These calculated values have been blurred a little, so none is exact

## tetragonal O4 Si1 Zr1 (I4₁/amd), vacancy on the O sublattice next to a vacancy on the Si sublattice
approximate hybrid DFT (HSE06) results
remark: v_O–v_Si(+2) can rearrange into a lower defect; the host may rearrange around v_O–v_Si(+2); the host may rearrange around v_O–v_Si(+1); v_O–v_Si can rearrange into a lower defect
transition level above valence band (+2/+1): 1.7 eV

## 2H-AlN, S replacing N
approximate hybrid DFT (HSE06) results
remark: at or just beyond a band edge in HSE06
transition level below conduction band (0/-1): -0.19 eV

## α-quartz SiO₂, Ge replacing Si next to a H interstitial
approximate hybrid DFT (HSE06) results
binding energy (positive if they attract) (Ge_Si(0) + H_i(+1) → Ge_Si–H_i(+1)): 0.29 eV

## β-Ga₂O₃, vacancy on the Ga sublattice next to a H interstitial
approximate hybrid DFT (HSE06) results
remark: v_Ga–H_i can rearrange into a lower defect; v_Ga can rearrange into a lower defect
binding energy (positive if they attract) (between neutral defects): 4.76 eV

## ZB GaAs, Si replacing As next to Zn replacing Ga
approximate hybrid DFT (HSE06) results
transition level above valence band (-1/-2): 0.59 eV

## ordered ferroelectric HfZrO₄ (Pc), Inᵢ migration, triply positive
approximate DFT (r2SCAN) results
remark: r2SCAN's barrier changed by +0.40 eV from the smaller supercell to the larger, so it may not be converged in the cell's size
migration barrier (along [1 0 0]): 2.04 eV

## HfO2 (Pca21), N on O's site next to N on O's site
approximate hybrid DFT (HSE06) results
transition level above valence band (+1/-2): 3.11 eV

## WSe2 (P63/mmc), Au migration by the interstitial mechanism, bulk 2H, charge +1
approximate DFT (r2SCAN) results
remark: r2SCAN's barrier changed by -0.12 eV from the smaller supercell to the larger, so it may not be converged in the cell's size
migration barrier (within the (0 0 1) plane): 0.63 eV

## diamond cubic Si, substitutional Ag
approximate hybrid DFT (HSE06) results
transition level above valence band (-1/-2): 0.96 eV

## monoclinic ZrO₂, Al replacing Zr next to Ca replacing Zr
approximate hybrid DFT (HSE06) results
remark: the host may rearrange around Al_Zr–Ca_Zr(-1)
transition level below conduction band (-1/-3): 3.58 eV

## h-BN, C replacing B next to Mg replacing B
approximate hybrid DFT (HSE06) results
binding energy (positive if they attract) (C_B(+1) + Mg_B(0) → C_B–Mg_B(+1)): 1.14 eV

## 4H-SiC, B replacing Si next to F replacing C
approximate hybrid DFT (HSE06) results
binding energy (positive if they attract) (B_Si(-1) + F_C(+3) → B_Si–F_C(+2)): 2.96 eV

## α-GaN, Zn replacing Ga next to a Li interstitial
approximate hybrid DFT (HSE06) results
binding energy (positive if they attract) (Fermi level at mid-gap): 0.92 eV

## MgO (Fm-3m), B on Mg's site next to Ti on Mg's site
approximate hybrid DFT (HSE06) results
remark: B_Mg–Ti_Mg can rearrange into a lower defect
transition level above valence band (+3/+2): 2.87 eV

## rhombohedral YOF (R3̄m), Hᵢ migration, singly negative
approximate DFT (r2SCAN) results
migration barrier (in all three dimensions): 1.44 eV

## alpha-Al₂O₃ (R3̄c), C replacing O next to a Cu interstitial
approximate hybrid DFT (HSE06) results
remark: C_O–Cu_i(+7) may not be converged; C_O–Cu_i(+5) can rearrange into a lower defect; C_O–Cu_i(+5) may not be converged; the host may rearrange around C_O–Cu_i(+5); the host may rearrange around C_O–Cu_i(+7); a level of C_O–Cu_i may be missing
transition level above valence band (+7/+5): 0.96 eV